{"formula": "amorphous (B2O3)0.268(SiO2)0.431(GeO2)0.261(In2O3)0.039", "xc": "ML-r2SCAN+rVV10", "remark": "a learned potential made the glass", "formation energy E_f [eV atom⁻¹]": -2.4}
{"formula": "amorphous Te32Se68 (at.%)", "xc": "ML-r2SCAN+rVV10", "remark": "a learned potential made the glass", "mass density (ρ) [g/cm³]": 4.8}
{"formula": "Te6SrBi3Pd8", "sg": "Pbam", "xc": "ML-r2SCAN+rVV10", "estimated bandgap energy [eV]": 0.0}
{"formula": "K(110) bonded to CaO(001)", "xc": "ML-r2SCAN+rVV10 with HSE06 band edges", "φBn [eV]": 2.0}